Output of a DFT surrogate for materials that may not exist (not simulated directly).

| formula | space group | case | theory | remark | result |
|---|---|---|---|---|---|
| orthorhombic Al2Mg5As6 | Pbam | vacancy on the magnesium sublattice (V_Mg), growth conditions giving the lowest defect formation energy | ML-r2SCAN with HSE06 band edges | further charges may be stable | formation energy (EF = Eg/2) 0.70 eV |
| Hg3Se2Cl2 | I213 | La on Hg's site, in the growth that favours it most | ML-r2SCAN+rVV10 with HSE06 band edges | further charges may be stable | formation energy (EF = Eg/2) 0.75 eV |
| tetragonal SnBeAg2Se4 | I-42m | magnesium atom occupying a tin lattice site (Mg_Sn), growth conditions giving the lowest defect formation energy | ML-r2SCAN+rVV10 with HSE06 band edges | further charges may be stable | formation energy (EF = Eg/2) 1.23 eV |
| trigonal Bi2Mg2Sr | P-3m1 | lanthanum atom occupying a strontium lattice site (La_Sr), growth conditions giving the lowest defect formation energy | ML-r2SCAN+rVV10 with HSE06 band edges | further charges may be stable | formation energy (EF = Eg/2) -0.13 eV |
| orthorhombic FeCaB14 | Imma | interstitial hydrogen atom (H_i) | an ML model of the study of a defect (r2SCAN+rVV10, against HSE06's band edges) | further charges may be stable | defect formation energy for a midgap Fermi level, minimized over the allowed atomic chemical potentials 1.07 eV |
| monoclinic indium sesquitelluride | Cc | oxygen atom occupying a tellurium lattice site (O_Te), growth conditions giving the lowest defect formation energy | ML-r2SCAN+rVV10 with HSE06 band edges | further charges may be stable | formation energy (EF = Eg/2) 1.01 eV |
| orthorhombic AgK2SbS4 | Pnn2 | interstitial germanium atom (Ge_i), growth conditions giving the lowest defect formation energy | ML-r2SCAN+rVV10 with HSE06 band edges | further charges may be stable | formation energy (EF = Eg/2) 2.49 eV |
| GaTe | C2/m | N on Te's site, in the growth that favours it most | ML-r2SCAN+rVV10 with HSE06 band edges | further charges may be stable | formation energy (EF = Eg/2) 1.75 eV |
| rhombohedral ScNdSe3 | R32 | selenium interstitial (Se_i), growth conditions giving the lowest defect formation energy | ML-r2SCAN with HSE06 band edges | further charges may be stable | formation energy (EF = Eg/2) 1.12 eV |
| rhombohedral Ge4TeS3 | R3m | interstitial hydrogen atom (H_i), growth conditions giving the lowest defect formation energy | ML-r2SCAN+rVV10 with HSE06 band edges | further charges may be stable | formation energy (EF = Eg/2) 1.27 eV |
| cubic AlIn3P4 | P-43m | interstitial tin atom (Sn_i) | an ML model of the study of a defect (r2SCAN, against HSE06's band edges, with one trapped carrier's self-interaction removed) | further charges may be stable | defect formation energy for a midgap Fermi level, minimized over the allowed atomic chemical potentials 3.57 eV |
| tetragonal Ca4GeP4 | P4_2/nmc | interstitial hydrogen atom (H_i), growth conditions giving the lowest defect formation energy | ML-r2SCAN with HSE06 band edges | further charges may be stable | formation energy (EF = Eg/2) 0.62 eV |